Machine-learning estimates, not calculations

When NbSe2(0001) with a CaTi2O4(001) overlayer is calculated with ML-predicted r²SCAN+rVV10, the W_sep is 1.7 J m-2.
We ran ML-predicted r²SCAN+rVV10 on Ru5Si3(110) with a LaH2(110) overlayer and found that its W_sep is 2.7 J m-2.
We ran ML-predicted r²SCAN+rVV10 on P4/mmm Ba2Nb5O9(001) on P63/mmc MoSe2(0001) (remark: this method failed a lab check: work of separation) and found that its W_sep is 1 J m-2.
When Ce(111) on N-terminated Ti3AlN(001) is calculated with ML-predicted r²SCAN+rVV10 (remark: this method has passed no lab check, and failed one on pairs that react), the W_sep is 2.5 J m-2.
We ran ML-predicted r²SCAN+rVV10 on PtS(101) with a Co2B(211) overlayer (remark: this method failed a lab check: work of separation) and found that its W_sep is 2.3 J m-2.
When KI(110) with a PdHg(101) overlayer is calculated with ML-predicted r²SCAN+rVV10 (remark: this method failed a lab check: work of separation), the W_sep is 0.5 J m-2.
When RbAu(110) with a Ti5Al2C3(0001) overlayer is calculated with ML-predicted r²SCAN+rVV10 (remark: this method failed a lab check: work of separation), the W_sep is 1.7 J m-2.
We ran ML-predicted r²SCAN+rVV10 on InN(10-10) with a ZrGe(001) overlayer (remark: this method failed a lab check: work of separation) and found that its W_sep is 1.9 J m-2.
When Ca4P2O(001) with a SnSe2(0001) overlayer is calculated with ML-predicted r²SCAN+rVV10, the W_sep is 0.6 J m-2.
When Fm-3m PtSn2(110) on Fm-3m Al(110) is calculated with ML-predicted r²SCAN+rVV10, the W_sep is 1.5 J m-2.
When Bi2Al4O9(010) with a CaZrO3(001) overlayer is calculated with ML-predicted r²SCAN+rVV10, the W_sep is 0.5 J m-2.
We ran ML-predicted r²SCAN+rVV10 on Pm-3n W(100) on I-42d SiO2(100) (remark: this method failed a lab check: work of separation) and found that its W_sep is 2.8 J m-2.
We ran ML-predicted r²SCAN+rVV10 on Sr2NBr(10-11) with an AgBr(111) overlayer and found that its W_sep is 1.2 J m-2.
When CoGa(110) with a Mg(10-11) overlayer is calculated with ML-predicted r²SCAN+rVV10, the W_sep is 2.2 J m-2.
We ran ML-predicted r²SCAN+rVV10 on Cmc21 Si2N2O(110) on Pnma Ca2Si(001) and found that its W_sep is 2.1 J m-2.
When ScB12(110) with a Bi2Ir2O7(110) overlayer is calculated with ML-predicted r²SCAN+rVV10, the W_sep is 3.5 J m-2.
When SrRuO3(010) with a Ti3InN(100) overlayer is calculated with ML-predicted r²SCAN+rVV10, the W_sep is 5.6 J m-2.
When GeAsSe(001) with a LuNbO4(010) overlayer is calculated with ML-predicted r²SCAN+rVV10, the W_sep is 0.4 J m-2.
We ran ML-predicted r²SCAN+rVV10 on Nb6C5(110) with a Sn(110) overlayer and found that its W_sep is 2.4 J m-2.
When PbF2(110) with a ZnSe(110) overlayer is calculated with ML-predicted r²SCAN+rVV10, the W_sep is 0.7 J m-2.
We ran ML-predicted r²SCAN+rVV10 on hexagonal MoS2(0001) with a BaSnO3(110) overlayer and found that its W_sep is 0.4 J m-2.
When cubic CdS(100) with a CsBr(100) overlayer is calculated with ML-predicted r²SCAN+rVV10, the W_sep is 1.1 J m-2.
When YPtSb(110) with a BP(110) overlayer is calculated with ML-predicted r²SCAN+rVV10, the W_sep is 1.9 J m-2.
When LaYO3(001) with an InGaAs2(100) [zincblende (110)] overlayer is calculated with ML-predicted r²SCAN+rVV10, the W_sep is 1.5 J m-2.